Output of a DFT surrogate for materials that may not exist (not first-principles results).

Calculations on ordered Mg₂Ge₀.₅Si₀.₅ (space group P4/mmm, tetragonal) with ML-HSE06 hybrid DFT yield a high-frequency dielectric constant of 13.
With ML-r2SCAN meta-GGA, we obtain for Na4GeO4 (space group P-1) a high-frequency dielectric constant of 2.6.
With ML-r2SCAN meta-GGA, we obtain for AlRh(BO3)2 (space group R-3m) a high-frequency dielectric constant of 4.3.
With ML-r2SCAN meta-GGA, we obtain for K₄Ge₂Si₃O₁₂ (space group P1, triclinic) a r2SCAN high-frequency relative permittivity of 2.4.
Calculations on Ca(FO₃)₂·H₂O (space group P2₁/c, monoclinic) with ML-r2SCAN0 yield a high-frequency dielectric constant of 2.1.
Calculations on Cs₂PdBr₄ (space group P4/mmm, tetragonal) with ML-HSE06 hybrid DFT yield a high-frequency dielectric constant of 2.8.
With ML-HSE06 hybrid DFT, we obtain for SrGeCoO₆ (space group P-31c, trigonal) a high-frequency dielectric constant of 5.3.
With ML-HSE06 hybrid DFT, we obtain for In₆SiGe₂O₁₅ (space group I4mm, tetragonal) a high-frequency dielectric constant of 3.6.